# Machine-learning estimates for materials that may not exist

Calculations on a-Y₀.₅₁Hf₀.₄₉O₀.₆₉₈N₀.₆₉₈ with ML-r2SCAN meta-GGA (remark: a learned potential made the glass) yield a low-frequency dielectric constant of 22.1.
Calculations on NbRh₃/AlP (001) with ML-r²SCAN with HSE06 band edges (remark: this method failed a lab check) yield a barrier height Φ_Bn of 0.72 eV.
Calculations on an antimony-for-cadmium substitution (Sb_Cd) in CdMgSe₄Zn₂ (I4̄2m) (at the allowed chemical potentials that minimize its formation energy) with ML-r²SCAN+rVV10 with HSE06 band edges (remark: further charges may be stable) yield a formation energy with the Fermi level at midgap of 1.06 eV.
Calculations on KAgTeCl6 (P312) with ML-r²SCAN+rVV10 yield a hole effective mass m_h* of 14.1 m_0.
With ML-r²SCAN+rVV10, we obtain for the YAgP₂Se₆ homobilayer (remark: this method failed a lab check) a W_sep of 0.249 J/m^2.
With ML-r2SCAN meta-GGA, we obtain for Pb3Cd3(BO3)4 (P63/m) a total (electronic + ionic) dielectric constant of 14.8.
Calculations on NbNi3 on Si(110), with segregated Hf with ML-r2SCAN meta-GGA yield an interfacial energy of -0.14 J/m^2.
With ML-r2SCAN meta-GGA, we obtain for CuLiS₃Si (Cc) (temperature: 300) an average lattice thermal conductivity κ_L at 300 K without isotope scattering (Boltzmann transport equation, r2SCAN) of 4.7 W/(m K).